Estimated by a model fitted to DFT

Compound, Space group, System, Method, Result
indium gallium zinc oxide, P2/m, "complex of a K interstitial defect and Li replacing Ga, an ordered alloy", surrogate HSE06, complex binding energy (energy cost of separating the pair) for (Li_Ga-K_i) (q = +1) from Li_Ga (q = 0) + K_i (q = +1) 0.61 eV
hafnium zirconate, Pc, "complex of a Zr interstitial and La replacing Hf, an ordered alloy", ML-predicted HSE06, complex binding energy (energy cost of separating the pair) for (La_Hf-Zr_i) (q = -4) from La_Hf (q = -1) + Zr_i (q = -2) + e⁻ 0.29 eV
beta-gallium sesquioxide, C2/m, complex of Ta replacing Ga and C replacing O, surrogate HSE06, complex binding energy (energy cost of separating the pair) for (C_O-Ta_Ga) (q = +2) from C_O (q = 0) + Ta_Ga (q = +2) 0.09 eV
cubic Sc2O3, Ia-3, Ga on Sc's site next to Ge on Sc's site, surrogate HSE06, complex binding energy (energy cost of separating the pair) for (Ga_Sc-Ge_Sc) (q = -1) from Ga_Sc (q = 0) + Ge_Sc (q = -1) 0.21 eV
bixbyite diindium trioxide, -, complex of a Cr interstitial defect and Ga replacing In, ML-estimated HSE06, complex binding energy (energy cost of separating the pair) for (Ga_In-Cr_i) (q = +1) from Ga_In (q = 0) + Cr_i (q = +1) 0.42 eV
m-hafnium(IV) oxide, -, complex of a Hf monovacancy and Ba replacing Hf, ML-predicted HSE06, complex binding energy (energy cost of separating the pair) for EF = Ev + Eg/2 -0.05 eV
β-trisilicon tetranitride, P6_3/m, complex of a Si interstitial and a Be interstitial defect, surrogate HSE06, complex binding energy (energy cost of separating the pair) for (Be_i-Si_i) (q = 0) from Be_i (q = 0) + Si_i (q = 0) 2.86 eV
alpha-aluminum(III) oxide, -, complex of Sn replacing Al and Si replacing O, ML-HSE06, complex binding energy (energy cost of separating the pair) for (Si_O-Sn_Al) (q = 0) from Si_O (q = -1) + Sn_Al (q = +1) 1.82 eV
2H-MoS2, P63/mmc, Li on Mo's site next to Y on Mo's site, ML-predicted HSE06, complex binding energy (energy cost of separating the pair) for (Li_Mo-Y_Mo) (q = 0) from Li_Mo (q = 0) + Y_Mo (q = -1) + h⁺ 1.25 eV
wurtzite GaN, P63mc, Be on Ga's site next to interstitial N, estimated HSE06, complex binding energy (energy cost of separating the pair) for (Be_Ga-N_i) (q = -1) from Be_Ga (q = -1) + N_i (q = 0) 0.94 eV
4H-carborundum, P6_3mc, complex of a H interstitial defect and Se replacing Si, surrogate HSE06, complex binding energy (energy cost of separating the pair) for (Se_Si-H_i) (q = +1) from Se_Si (q = +2) + H_i (q = -1) 1.54 eV
2H-WSe2, P63/mmc, Sn on W's site next to a vacancy of W, estimated HSE06, complex binding energy (energy cost of separating the pair) for (Sn_W-V_W) (q = -1) from Sn_W (q = -1) + V_W (q = 0) 0.94 eV
tetragonal rutile tin(IV) oxide, -, complex of a Na interstitial defect and a Mn interstitial defect, ML-estimated HSE06, complex binding energy (energy cost of separating the pair) for (Mn_i-Na_i) (q = +1) from Mn_i (q = 0) + Na_i (q = +1) 0.22 eV
zinc blende gallium monophosphide, F-43m, complex of a Be interstitial defect and Hf replacing Ga, ML-estimated HSE06, complex binding energy (energy cost of separating the pair) for (Hf_Ga-Be_i) (q = +3) from Hf_Ga (q = +1) + Be_i (q = +2) -0.7 eV
baddeleyite (zirconium(IV) oxide), -, complex of a C interstitial defect and Mg replacing Zr, ML-HSE06, complex binding energy (energy cost of separating the pair) for EF = Ev + Eg/2 3.07 eV
quartz-type germanium(IV) oxide, -, complex of Mg replacing Ge and Cu replacing Ge, estimated HSE06, complex binding energy (energy cost of separating the pair) for (Cu_Ge-Mg_Ge) (q = -4) from Cu_Ge (q = -2) + Mg_Ge (q = -2) -1.74 eV
zinc-blende SiGe, F-43m, "Ge on Si's site next to interstitial N, an ordered alloy", surrogate HSE06, complex binding energy (energy cost of separating the pair) for (Ge_Si-N_i) (q = +1) from Ge_Si (q = 0) + N_i (q = +1) 0.23 eV
wurtzite beryllium monoxide, -, complex of a F interstitial defect and Cu replacing Be, ML-estimated HSE06, complex binding energy (energy cost of separating the pair) for (Cu_Be-F_i) (q = -2) from Cu_Be (q = -1) + F_i (q = -1) -0.01 eV
2H-WS2, P63/mmc, Ga on W's site next to Mo on W's site, ML-predicted HSE06, complex binding energy (energy cost of separating the pair) for EF = Ev + Eg/2 -0.14 eV
carbon, Fd-3m, complex of a Ni interstitial defect and a single vacancy, estimated HSE06, complex binding energy (energy cost of separating the pair) for (V_C-Ni_i) (q = -1) from V_C (q = -1) + Ni_i (q = 0) 6.17 eV
wurtzite aluminium nitride, P6_3mc, complex of a vanadium interstitial defect and Zr replacing Al, ML-estimated HSE06, complex binding energy (energy cost of separating the pair) for (Zr_Al-vanadium_i) (q = +2) from Zr_Al (q = +1) + vanadium_i (q = +1) 0.03 eV
hafnon (hafnium(IV) silicate), -, complex of Lu replacing Si and a Hf-on-O antisite, estimated HSE06, complex binding energy (energy cost of separating the pair) for EF = Ev + Eg/2 2.55 eV
cubic gallium(III) antimonide, -, complex of a Ni interstitial defect and As replacing Sb, ML-HSE06, complex binding energy (energy cost of separating the pair) for EF = Ev + Eg/2 0.12 eV
α-germanium, -, complex of a Ni interstitial defect and a substitutional vanadium atom, ML-predicted HSE06, "complex binding energy (energy cost of separating the pair) for n-type limit, EF = Ec 0.32 eV"